Approximate values: calculated results with some random noise added.

In this work, the conduction-band edge of the film above that of the substrate for R-3m RbDyS2(11-20) on P4/nmm SnO(001) (remark: 4f levels left out) at the approximate r2SCAN+rVV10 with HSE06 band edges level is 1.7 eV.
Checked the approximate r2SCAN+rVV10 with HSE06 band edges conduction-band edge of the film above that of the substrate for rhombohedral Ga<sub>2</sub>O<sub>3</sub> (0001) grown on HfS<sub>2</sub> (0001) and got about 3.14 eV.
Next is GaAs (100) grown on MgF<sub>2</sub> (100), where approximate r2SCAN+rVV10 with HSE06 band edges puts the conduction-band edge of the film above that of the substrate at -1.49 eV.
[approximate r2SCAN+rVV10 with HSE06 band edges] The conduction-band edge of the film above that of the substrate for I4/mcm Ba3SiO5(001) on Fd-3m Lu2Ti2O7(100) is about 2.02 eV.
Method: approximate r2SCAN+rVV10 with HSE06 band edges; property: conduction-band edge of the film above that of the substrate; structure: BaTe<sub>3</sub> (100) grown on SrF<sub>2</sub> (110); value: -5.36 eV.
Question: For SnSb<sub>2</sub>Te<sub>4</sub> (0001) grown on ZnTe (111)B, what is the conduction-band edge of the film above that of the substrate in approximate r2SCAN+rVV10 with HSE06 band edges? Answer: -0.14 eV.
We consider NdBO<sub>3</sub> (101) grown on ferroelectric orthorhombic ZrO<sub>2</sub> (100) (remark: 4f levels left out), for which the approximate r2SCAN+rVV10 with HSE06 band edges conduction-band edge of the film above that of the substrate is about 1.5 eV.
[approximate r2SCAN+rVV10 with HSE06 band edges] The conduction-band edge of the film above that of the substrate for ZrS<sub>3</sub> (001) grown on Si<sub>2</sub>N<sub>2</sub>O (110) is -4.7 eV.
Method: approximate r2SCAN+rVV10 with HSE06 band edges; property: conduction-band edge of the film above that of the substrate; structure: AlP (110) grown on YF<sub>3</sub> (010); value: about -2.37 eV.
The short answer is that the approximate r2SCAN+rVV10 with HSE06 band edges conduction-band edge of the film above that of the substrate for La<sub>2</sub>Hf<sub>2</sub>O<sub>7</sub> (110) grown on YNiBi (110) is 0.5 eV.
Entry for Cu<sub>3</sub>TaTe<sub>4</sub> (100) grown on KH (100): approximate r2SCAN+rVV10 with HSE06 band edges conduction-band edge of the film above that of the substrate = about -2.3 eV.
As for MoO<sub>3</sub> (100) grown on K<sub>2</sub>O (111), the conduction-band edge of the film above that of the substrate with approximate r2SCAN+rVV10 with HSE06 band edges comes out at about -2.67 eV.
